Estimates, from a fitted model

For each compound: ML-estimated thermal expansion coefficient α [ppm/K]; ML-estimated average atomic volume [Å³]; ML-estimated formation enthalpy [eV/atom]
CrB₂N₃ is 5.8, 8.6, -0.9
MgSr₃Si₂Sb₄O₁₄ is 10.9, 14.9, -2.5
SrMgGe2O6 is 9.4, 12.5, -2.6
W₂Bi₆O₁₅ is 8.4, 14.3, -1.6
Cu3(BS3)2 is 12.3, 16.5, -0.39
TeTiF7 is 21.8, 15.3, -2.7
GeAl₂ is 14.9, 18.7, -0.06
LaB₁₃ is 5.4, 8.4, -0.31
Lu₀.₀₃Y₀.₉₇H₁.₉₂ is 14.0, 11.9, -0.78
RbGdS₁.₅O₀.₅ is 15.2, 25, -2.3
Pb₀.₈Cd₀.₂Sn is 23.0, 28, -0.02
Br₀.₉₇Cl₀.₀₃F₅ is 41.8, 15.4, -0.9
Al₀.₆₆Fe₁.₃₄O₃ is 8.4, 10.1, -2.3
SrLi0.5K0.5F2.8O0.1 [Pm-3m] is 25.6, 14.5, -3.7
BiZr₂RbO₆ [Pm3̄m] is 6.4, 14.7, -2.8
CuInPd2 is 14.6, 15.1, -0.46
Mo₀.₁V₀.₉ is 8.7, 14.0, -0.05
Li₁₃.₁₃₆Ni₃.₂₈₄Si₄ is 21.8, 14.3, -0.29
Fe5.14Rh0.86 is 11.0, 12.5, -0.04
In₄Sb₅Ga is 5.8, 33, -0.15
Fe0.2O2Ti0.8 is 7.8, 11.0, -3.0
Cu1.61Ni1.39P2O8 [P21/c] is 9.6, 10.6, -1.9
BW4 is 5.8, 13.5, -0.12
LiZrF6 is 18.8, 14.0, -3.6
Ti₀.₈₆Nb₀.₁₄ is 8.9, 17.6, 0.00
Cu₂FeCd₄N₅ is 9.9, 13.7, 0.17
Te₀.₃Os₀.₇ is 7.3, 18.0, 0.18
Ti0.53Ce0.47O2 [Fm-3m] is 8.0, 12.2, -3.6
TiZrAlGe is 9.6, 17.6, -0.72
Pb₂SB is 15.7, 23, -0.18
GaP₀.₅₈Sb₀.₄₂ is 6.0, 23, -0.38
Lu₂YbI₃O₃ is 15.5, 23, -2.9